ML-r2SCAN predicts that ScAg6Bi3O3F12 (P-3m1, #164) has an optical dielectric constant of 3.93.
ML-r2SCAN predicts that Sr3Ga2P4 (C2/c) has a r2SCAN high-frequency relative permittivity of 8.2.
ML-HSE06 gives Sr2Mn2O4Se (Pnma, #62) an optical dielectric constant of 4.34.
ML-HSE06 gives Li2Mn2SiAs3O12 (P213, #198) an optical dielectric constant of 2.96.
ML-r2SCAN and HSE06 predicts that Cs3NiO2 (Pnma, #62) has an optical dielectric constant of 3.53.
ML-HSE06 predicts that TaPF10 (P-1, #2) has an optical dielectric constant of 1.97.
ML-r2SCAN+rVV10 and HSE06 gives OsOBr2 (R-3) an optical dielectric constant of 12.5.
ML-r2SCAN and HSE06 gives KTeCl3 (Pnma, #62) an optical dielectric constant of 3.45.
ML-r2SCAN gives Nd5Ru2O12 (C2/m, #12) a r2SCAN high-frequency relative permittivity of 5.68.
ML-r2SCAN gives CdSb2Se2S2 (Imm2) an optical dielectric constant of 12.2.
ML-r2SCAN gives TiWO6 (I-4, #82) a r2SCAN high-frequency relative permittivity of 5.26.
ML-r2SCAN predicts that Nb3SeCl7 (P3m1) has a r2SCAN high-frequency relative permittivity of 5.60.
ML-HSE06 gives CoPS4 (I222, #23) an optical dielectric constant of 5.28.
ML-HSE06 predicts that Mg6Mo2RuO12 (Cc, #9) has an optical dielectric constant of 4.55.
ML-HSE06 predicts that ordered Sr0.5Ca0.5Bi2O4 (Cmc21, #36) has an optical dielectric constant of 4.84.
ML-HSE06 gives LiEr3Ta3MnO16 (Cmcm, #63) an optical dielectric constant of 4.65.